Estimates for ideal, clean interfaces

[estimated r2SCAN+rVV10] tetragonal zirconium silicon sulfide (001)/cubic strontium titanate (100) junction (remark: this method failed a lab check: work of separation): ideal work of separation (W_sep) = 0.58 J m⁻²
[estimated r2SCAN+rVV10] cubic cadmium telluride (110)/cubic barium oxide (100) junction: ideal work of separation (W_sep) = 0.43 J m⁻²